Ga16AsN15 in Im-3m, (110) surface by ML-DFT (r2SCAN) => E_vac − E_VBM 4.97 eV
amorphous Hf23.6Lu8Mg4.7O63.8 by ML-r²SCAN+rVV10 (remark: a learned potential made the glass) => formation energy E_f -3.67 eV/atom
amorphous Ga30.8Mg5.3Si2.8Al1.6O59.5 by ML-r²SCAN+rVV10 (remark: a learned potential made the glass) => dens. 4.67 g/cc
titanite-type NaTiO(PO4), (112) slab by ML-r²SCAN+U => surface energy σ 0.97 J/m2
C3 Nb4 Pd1 in #221 by ML-DFT (r2SCAN) => modulus of rigidity (G) 124 GPa
Ir(001) on SrHfO3(001) (orthorhombic perovskite structure) by ML-r²SCAN+rVV10 with HSE06 band edges => Schottky barrier height for electrons 2.54 eV
ErGa2 on a Ge(110) substrate by ML-r²SCAN with HSE06 band edges (remark: this method failed a lab check; 4f levels left out) => Schottky barrier height for electrons 0.46 eV
(112)-oriented Au1 Fe2 N1 Ni1 surface in #123 by ML-RPBE => adsorption energy of atomic nitrogen at the GGA-RPBE level 0.04 eV
(01-12)-oriented In1 Pt1 Te1 surface in #166 by ML-DFT (r2SCAN) => work function φ 4.58 eV
Bi2 Ca1 Mg2 in #164 by ML-hybrid DFT (HSE06) => electronic dielectric constant 10.7
amorphous (Bi0.9Al0.1)2O3 by ML-r²SCAN with HSE06's shift (remark: a learned potential made the glass; this method failed a lab check) => estimated optical band gap (Tauc) 3.05 eV
Sc4 Si6 Sr3 Y2 in #12 by ML-DFT (r2SCAN) => formation enthalpy -0.64 eV/atom
(101)-oriented As1 O4 V1 surface in #88 by ML-r²SCAN+rVV10 => E_vac − E_VBM 6.51 eV
amorphous Ti16Hf9.9Y4.4Si3.7O65.9 by ML-r²SCAN+rVV10 (remark: a learned potential made the glass) => dens. 5.62 g/cc
Ti3RuPd4 in C2/m by ML-DFT (r2SCAN) => modulus of rigidity (G) 64 GPa
bilayer YOCl by ML-r²SCAN+rVV10 (remark: this method failed a lab check) => reversible work of separation per unit interface area 0.266 J/m2